| formula | symmetry | method | direct-transition absorption onset at α = 10 × 10⁴ cm⁻¹ [eV] |
|---|---|---|---|
| Na2Ag2CaCl6 | C2/m | ML-r²SCAN shifted to the HSE06 gap | 5.89 |
| LiLa2GaS5 | Cmc21 | ML-r²SCAN shifted to the HSE06 gap | 3.66 |
| KMo(SO4)2 | I4/m | ML-r²SCAN+U shifted to the HSE06 gap | 5.86 |
| Tl2NaIrF6 (thallium sodium iridium fluoride) | Fm-3m | ML-r²SCAN shifted to the HSE06 gap | 6.33 |
| Sc2GeSe4 | Amm2 | ML-r²SCAN+rVV10 shifted to the HSE06 gap | 1.95 |
| KNaTeBr6 | P312 | ML-r²SCAN shifted to the HSE06 gap+SOC | 2.85 |
| Mg5Mn2Br16 (magnesium manganese bromide) | P-1 | ML-r²SCAN+U+rVV10 shifted to the HSE06 gap | 1.72 |
| RbGeAsSe3 | P21/m | ML-r²SCAN+rVV10 shifted to the HSE06 gap | 2.02 |
| ordered Si0.5Ge0.5Mo2O8 | Imm2 | ML-r²SCAN shifted to the HSE06 gap | 4.31 |
| Na2Ag2WS4 | I-42m | ML-r²SCAN+rVV10 shifted to the HSE06 gap | 2.48 |
| K3NaRe2O9 (potassium sodium rhenium oxide) | P63/mmc | ML-r²SCAN shifted to the HSE06 gap | 4.27 |
| BaMo2O6 | P21 | ML-r²SCAN+U shifted to the HSE06 gap | 2.26 |
| RbNaAmNbO5 | P4/nmm | ML-r²SCAN shifted to the HSE06 gap | 5.56 |
| ullmannite-type BiIrTe | - | ML-r²SCAN shifted to the HSE06 gap | 1.45 |
| Cu3P4S3I3 | Pnma | ML-r²SCAN+rVV10 shifted to the HSE06 gap | 3.17 |
| Ca5Ni4V6O24 | C2221 | ML-r²SCAN+U shifted to the HSE06 gap | 4.68 |
| HgRuF6 (mercury ruthenium fluoride) | Fm-3m | ML-r²SCAN shifted to the HSE06 gap | 3.60 |
| Y10MgSe8S8 | P4/mmm | ML-r²SCAN shifted to the HSE06 gap | 3.32 |
| C12H10Cu3Br3N6 | P-1 | ML-r²SCAN+rVV10 shifted to the HSE06 gap | 2.67 |
| Rb2YNpO6 (rubidium yttrium neptunium oxide) | Fm-3m | ML-r²SCAN shifted to the HSE06 gap | 4.05 |
| LaWO4Cl | P-1 | ML-r²SCAN shifted to the HSE06 gap | 5.82 |
| CoB2TeO8 | Cmmm | ML-r²SCAN+U shifted to the HSE06 gap | 2.33 |
| Ge3O3N2 | Cm | ML-r²SCAN shifted to the HSE06 gap | 5.46 |
| Ba2Lu2O5 (barium lutetium oxide) | P21/c | ML-r²SCAN shifted to the HSE06 gap | 5.59 |